ML estimates for known or invented materials (not calculations):

Au12Zn3AlZr16 (R3m, no. 160) by ML-r2SCAN meta-GGA -> longitudinal speed of sound 4.14 km s⁻¹
CrTi2 (Pmm2, no. 25) by ML-r2SCAN meta-GGA -> longitudinal speed of sound 5.53 km s⁻¹
RhNi2In3 (Cm, no. 8) by ML-r2SCAN meta-GGA -> longitudinal speed of sound 4.40 km s⁻¹
Ir3In2Ge (R-3m, no. 166) by ML-r2SCAN meta-GGA -> longitudinal speed of sound 4.52 km s⁻¹